Values estimated by a neural network for known or invented materials:

When Rh(111) on top of La₂O₃(0001) is calculated with ML-r2SCAN+rVV10 with HSE06 band edges, the n-type Schottky barrier height is 2.63 eV.
When Zr(0001) on top of CaTiO₃(100) is calculated with ML-r2SCAN+rVV10 with HSE06 band edges, the n-type Schottky barrier height is 0.00 eV.
When Ta(110) on top of InTaO₄(010) is calculated with ML-r2SCAN+rVV10 with HSE06 band edges, the n-type Schottky barrier height is 1.14 eV.
We ran ML-r2SCAN+rVV10 with HSE06 band edges on Os(0001) on top of BiOCl(001) and found that its n-type Schottky barrier height is 0.08 eV.
When Ir(111) on top of YAlO₃(001) is calculated with ML-r2SCAN+rVV10 with HSE06 band edges, the n-type Schottky barrier height is 3.99 eV.
When Tl(0001) on top of TiO2-terminated SrTiO₃(001) is calculated with ML-r2SCAN+rVV10 with HSE06 band edges, the n-type Schottky barrier height is 0.17 eV.
When La(001) on top of Ta₂O₅(100) is calculated with ML-r2SCAN+rVV10 with HSE06 band edges, the n-type Schottky barrier height is 0.53 eV.
When Ir(111) on top of KTaO₃(110) is calculated with ML-r2SCAN+rVV10 with HSE06 band edges, the n-type Schottky barrier height is 0.14 eV.